A fitted model's guesses.

Q: What does ML-r2SCAN+rVV10 give for VCu2SnMo8Se20 [R3m]?
A: The maximum plasma energy ħω_p is 1.01 eV.

Q: What does ML-r2SCAN give for hexagonal Ti<sub>3</sub>IrB<sub>8</sub> [P-6m2]?
A: The maximum plasma energy ħω_p is 4.05 eV.

Task: estimate the ML-r2SCAN result for orthorhombic Ba<sub>5</sub>Ca<sub>4</sub>Mg<sub>2</sub> [Pbam].
Answer: maximum plasma energy ħω_p 1.68 eV

Task: estimate the ML-r2SCAN result for Ac7ErCu2Ag2 [Pmmm].
Answer: maximum plasma energy ħω_p 2.93 eV

Task: estimate the ML-r2SCAN result for Sc8Zn4Pd3Rh [P-62m].
Answer: maximum plasma energy ħω_p 3.53 eV

Q: What does ML-r2SCAN give for Nb2Ir2Ge [Immm]?
A: The maximum plasma energy ħω_p is 6.00 eV.

Task: estimate the ML-r2SCAN result for Re3Mn3Lu4 [Amm2].
Answer: maximum plasma energy ħω_p 1.91 eV

Task: estimate the ML-r2SCAN result for hexagonal Eu<sub>5</sub>In<sub>3</sub> [P6<sub>3</sub>/mcm].
Answer: maximum plasma energy ħω_p 1.63 eV

Q: What does ML-r2SCAN give for tetragonal Ti<sub>2</sub>Ni<sub>4</sub>PtGa<sub>3</sub> [P-4m2]?
A: The maximum plasma energy ħω_p is 3.54 eV.

Task: estimate the ML-r2SCAN result for tetragonal CaAuRuB<sub>2</sub> [I-4m2].
Answer: maximum plasma energy ħω_p 4.52 eV

Q: What does ML-r2SCAN give for tetragonal Mn<sub>5</sub>Rh<sub>4</sub>Ru [P4/mmm]?
A: The maximum plasma energy ħω_p is 4.72 eV.

Task: estimate the ML-r2SCAN result for tetragonal Ta<sub>4</sub>Ru<sub>5</sub>Al [P4/mmm].
Answer: maximum plasma energy ħω_p 5.08 eV

Q: What does ML-r2SCAN give for orthorhombic Ba<sub>3</sub>Y<sub>5</sub> [Pmm2]?
A: The maximum plasma energy ħω_p is 1.78 eV.

Task: estimate the ML-r2SCAN result for tetragonal Ni<sub>2</sub>WP<sub>2</sub> [P4/mbm].
Answer: maximum plasma energy ħω_p 3.95 eV

Task: estimate the ML-r2SCAN result for Sc4C2SbTe [P-6m2].
Answer: maximum plasma energy ħω_p 4.50 eV

Q: What does ML-r2SCAN give for hexagonal Ni<sub>2</sub>HfGe [P6<sub>3</sub>/mmc]?
A: The maximum plasma energy ħω_p is 4.30 eV.